## amorphous C54Si46 oxide
ML-r2SCAN+rVV10 results
remark: a learned potential made the glass
mass per unit volume: 2.4 g/cc

## glassy Zr–Hf–Ba–Sc–O (16.8 at.% Zr, 9.1 at.% Hf, 8.4 at.% Ba, 2.2 at.% Sc and 63.5 at.% O)
ML-r2SCAN+rVV10 results
remark: a learned potential made the glass
mass per unit volume: 6.2 g/cc